Crystal	Symmetry	Case	Method	Remark	Result
rock salt-type HfN(110) with a Na(110) overlayer	-	-	ML-r2SCAN+rVV10	this method failed a lab check	work of separation 1.58 J/m²
Si28B4C31	P-43m	-	ML-r2SCAN, quasi-harmonic to first order	-	mean linear thermal expansion at 300 K by r2SCAN 2.4 10⁻⁶/K
Ba3Sr2Ta2Al2O13	P2221	-	ML-r²SCAN	-	predicted band gap 4.02 eV
FrNbCl6	C2/c	vacant francium site, in the growth environment that most promotes this defect	ML-r2SCAN+rVV10 with HSE06 band edges	further charges may be stable	formation energy with Fermi level in mid gap 1.21 eV
amorphous Ag87Ga13 oxide	-	-	ML-r2SCAN with HSE06's shift	a learned potential made the glass; this method failed a lab check	predicted Tauc gap 1.81 eV
SbS2	C2/m	single Sb ↔ S site swap, charge: 0	ML-r2SCAN+rVV10	-	energy to exchange two nearby atoms 2.18 eV
a-SiO2/a-HfO2 heterostructure with a ternary oxide interlayer of 50 cation% Bi and 50 cation% Ho	-	-	ML-r²SCAN	a learned potential made the glass; this method failed a lab check; the HfO2 is largely crystalline	threshold shift -0.556 V
Pt(O) alloy at 500 K	-	-	ML-r²SCAN	-	free energy of segregation to grain boundaries -0.55 eV
Ba2CaO3	Fddd	-	ML-r²SCAN	-	formation energy -2.84 eV per atom
TaNiOs	Pnma	-	ML-r2SCAN, quasi-harmonic to first order	-	mean linear thermal expansion at 300 K by r2SCAN 6.9 10⁻⁶/K
Ag3Pd4	R-3m	palladium vacancy hopping, path: the easiest	ML-r2SCAN+rVV10 on a learned potential's paths	-	migration barrier 1.08 eV
bilayer GaSe3	-	-	ML-r2SCAN+rVV10	this method failed a lab check	work of separation 0.290 J/m²
Pnma YF3(010) on P4/mbm Hf3Ge2(100)	-	-	ML-r2SCAN+rVV10	this method failed a lab check	work of separation 1.10 J/m²
V2Mo2O11	C2/c	-	ML-r²SCAN	-	static dielectric constant 43.4
a-Hf0.58Al0.27Ta0.15O1.94	-	-	ML-r2SCAN with HSE06's shift	a learned potential made the glass; this method failed a lab check	predicted Tauc gap 5.08 eV
BaMg4Ga	Pmma	-	ML-r²SCAN	-	plasma frequency 3.04 eV
TlLaP2S6(20-1) surface	P21/c	-	an ML model of the study of adsorption in HSE06+D4 (starting from r2SCAN's structures)	-	adsorption energy of H2O by HSE06+D4 -0.75 eV
amorphous Be0.5Ti0.5O0.91N0.39 on GaN	-	-	ML-r2SCAN with hybrid band edges	a learned potential made the glass; this method failed a lab check	electron barrier 0.45 eV
In0.3125Ga0.6875Sb/In0.25Al0.75As0.5Sb0.5 on GaSb(001)	-	-	ML-HSE06 + spin-orbit coupling	this method failed a lab check	electron barrier from the first layer into the second 0.37 eV
SbTeI	C2/m	-	ML-HSE06+D3	-	predicted band gap 1.23 eV
Cu2MgSiS4	I-42m	(001) surface, from the bulk band edges	ML-HSE	-	ionization energy 5.57 eV
SrTiO3/LaSc0.75Al0.25O3 heterostructure, coherently strained to (001)-oriented SrTiO3	-	-	an ML model of a dielectric-dependent hybrid + spin-orbit coupling	this method failed a lab check	electron barrier from the first layer into the second 2.65 eV
BaAg5(0001)/YAlO3(001)	-	-	ML-r2SCAN+rVV10 with HSE06 band edges	this method failed a lab check	electron barrier 3.38 eV
CuZn on GaAs(001)	-	-	ML-r²SCAN	-	interface energy 1.03 J/m²
strontium bromide fluoride	P4/nmm	-	ML-r2SCAN and HSE06	-	electronic permittivity 2.95
Sr6Mg2Sb2Te5	P-3m1	-	ML-r2SCAN+rVV10	-	bulk modulus 38.0 GPa
SrMg(SO4)2	R-3	vacant sulfur site	ML-r2SCAN with HSE06 band edges	further charges may be stable	transition level above valence band (+1/0) 2.72 eV
Pb(110)/ML MoSSe (S side down) junction	-	-	ML-r2SCAN+rVV10	-	unrelaxed work of separation 0.48 J/m²
LaInSnPd	P63/mmc	-	ML-r²SCAN	-	shear modulus 32.5 GPa
Na3VSe4	R3c	(11-20) surface	ML-r²SCAN	-	ionization energy 4.58 eV
Y3Al11	Immm	-	ML-r²SCAN	-	formation energy -0.36 eV per atom
LaVO4	I41/a	-	ML-r²SCAN	-	predicted band gap 3.49 eV